Predictions of a model fitted to DFT for materials that may not exist (not calculations)

MnSc5N5 (C2/m), N vacancy hopping, path: the easiest; ML-r2SCAN on a learned potential's paths; activation energy for migration: 3.27 eV
AuSr4 (Pm-3m), Au vacancy hopping, path: the easiest; ML-r2SCAN on a learned potential's paths; activation energy for migration: 1.51 eV
Ge3O (R-3c), O migration by the vacancy mechanism, path: the easiest; ML-r2SCAN on a learned potential's paths; activation energy for migration: 1.29 eV
ZrCO4 (P-1), O migration by the vacancy mechanism, charge: -2, path: the easiest; ML-r2SCAN on a learned potential's paths; activation energy for migration: 0.80 eV
SnCoSb (Fddd), Sn vacancy hopping, path: the easiest; ML-r2SCAN on a learned potential's paths; activation energy for migration: 1.00 eV
Bi2S3 (R-3m), Bi vacancy hopping, ion charge: 3, path: the easiest; ML-r2SCAN+rVV10 on a learned potential's paths; activation energy for migration: 1.22 eV
ScGe (Cmcm), Ge vacancy hopping, path: the easiest; ML-r2SCAN on a learned potential's paths; activation energy for migration: 0.59 eV
Pd4Ir4CuBa2 (Cmcm), Ba vacancy hopping, path: the easiest; ML-r2SCAN on a learned potential's paths; activation energy for migration: 1.25 eV